Estimated by a model fitted to DFT

At the estimated HSE06 level, a defect pair of the Fe interstitial and Ga replacing Hf in HfZrO4 in #7 (an ordered alloy) shows a binding energy Eb (EF = Ev + Eg/2, energy cost of separating the pair) of 0.8 eV.